Estimated by a model fitted to DFT

## Na(110)/AlN(10−10) stack
ML-r2SCAN+rVV10 results
remark: this method failed its lab check
separation work: 1.01 J m⁻²

## α-Ti3SiC2(0001)/cubic PrB6(111)
ML-r2SCAN+rVV10 results
ideal work of separation (W_sep): 3.83 J m⁻²

## cubic ScSb(100)/cubic LaPt2(100)
ML-r2SCAN+rVV10 results
ideal work of separation (W_sep): 1.81 J m⁻²

## bcc K(100)/cubic LaS(100)
ML-r2SCAN+rVV10 results
ideal work of separation (W_sep): 0.27 J m⁻²

## tetragonal SrS2(112)/tetragonal Sm2O2Te(103)
ML-r2SCAN+rVV10 results
ideal work of separation (W_sep): 0.87 J m⁻²

## P41212 Ti5Si4(001) on Fm-3m TaN(100)
ML-r2SCAN+rVV10 results
ideal work of separation (W_sep): 2.91 J m⁻²

## ε-GaSe(0001)/monazite NdPO4(010)
ML-r2SCAN+rVV10 results
ideal work of separation (W_sep): 0.23 J m⁻²

## C15 HfMo2(111)/tetragonal MnGa(001)
ML-r2SCAN+rVV10 results
ideal work of separation (W_sep): 4.53 J m⁻²